* Au₁₂Pd₃Ga (Pmm2): ML-r2SCAN plasma energy ħω_p 6.0 eV
* C15 ZrW₂(100) on γ-AgI(100): ML-r2SCAN+rVV10 (remark: this method failed a lab check) interface separation energy 2.3 J/m2
* URhGa₅(112) surface (P4/mmm): ML-r2SCAN vacuum work function 4.0 eV
* Gd₂Mn₂O₅S₂ (I4/mmm): ML-r2SCAN plasma energy ħω_p 1.6 eV